{"formula": "La2Si2O7", "sg": "C2/m", "case": "Cl on O's site, in the growth that favours it most", "xc": "ML-r2SCAN with HSE06 band edges", "remark": "further charges may be stable", "energy of defect formation with the Fermi level at the gap centre [eV]": 1.09}
{"formula": "Y4Al2O9", "sg": "P21/c", "case": "Zr on Y's site, in the growth that favours it most", "xc": "ML-r2SCAN with HSE06 band edges", "remark": "further charges may be stable", "energy of defect formation with the Fermi level at the gap centre [eV]": -1.01}